## trigonal K2LiIrBr6 (space group P-3m1, trigonal)
ML-HSE06 results
estimated band gap: 3.0 eV

## orthorhombic AgSn2I4Br (space group Cmcm, orthorhombic)
ML-HSE06 results
estimated band gap: 2.1 eV

## monoclinic Sr16As3P3Br4N2Cl4 (space group P21, monoclinic)
ML-HSE06 results
estimated band gap: 2.1 eV

## orthorhombic (AsS)(BF4) (space group P212121, orthorhombic)
ML-HSE06 results
estimated band gap: 4.9 eV

## GeSiAs2 (space group P3m1)
ML-DD-RSH-CAM with spin-orbit coupling results
estimated band gap: 0.9 eV

## triclinic C10H8B2O (space group P-1, triclinic)
ML-HSE06 results
estimated band gap: 3.6 eV

## Na4Sr9Ta12SO44 (space group C2/c)
ML-HSE06 results
estimated band gap: 4.7 eV

## monoclinic SrInNbO5 (space group C2/c, monoclinic)
ML-HSE06 results
estimated band gap: 4.2 eV

## trigonal Ta2NiS4 (space group P-3m1, trigonal)
ML-HSE06 results
estimated band gap: 0.0 eV

## cubic Zr2Si3Ge10N20 (space group P213, cubic)
ML-HSE06 results
estimated band gap: 3.7 eV

## monoclinic Sr2Li4V2P3N3 (space group C2/c, monoclinic)
ML-HSE06 results
estimated band gap: 1.3 eV

## orthorhombic NpPtSe2I5 (space group Cmce, orthorhombic)
ML-HSE06 results
estimated band gap: 1.2 eV

## orthorhombic MnIrO4 (space group Cmmm, orthorhombic)
ML-HSE06 results
estimated band gap: 0.0 eV

## orthorhombic SrZr2Mn4B2Se12 (space group Pca21, orthorhombic)
ML-HSE06 results
estimated band gap: 1.6 eV

## Zn3SiAg2Se2S5 (space group P2221)
ML-G0W0 with spin-orbit coupling results
estimated band gap: 2.2 eV

## monoclinic LuNbO3 (space group P21, monoclinic)
ML-HSE06 results
estimated band gap: 2.3 eV

## Al3OF7 (space group R3)
ML-HSE06 results
estimated band gap: 8.6 eV

## monoclinic Co2Ga4O9 (space group C2/m, monoclinic)
ML-HSE06 results
estimated band gap: 3.7 eV

## tetragonal Cs12NaH21Pd3Pb4 (space group P4/nmm, tetragonal)
ML-HSE06 results
estimated band gap: 1.7 eV

## orthorhombic Zn2BeO3 (space group Cmc21, orthorhombic)
an ML model of an optimally tuned hybrid with spin-orbit coupling results
estimated band gap: 5.0 eV

## tetragonal AgCuSb2Se4 (space group I-42m, tetragonal)
ML-HSE06 results
estimated band gap: 0.7 eV

## monoclinic LiCa3SiS3 (space group C2/c, monoclinic)
ML-GW (G0W0@HSE06) results
estimated band gap: 2.4 eV

## monoclinic Rb2NaUTe4 (space group P2/m, monoclinic)
ML-HSE06 results
estimated band gap: 1.0 eV

## orthorhombic AgBF4 (space group Pnma, orthorhombic)
ML-HSE06 results
estimated band gap: 5.3 eV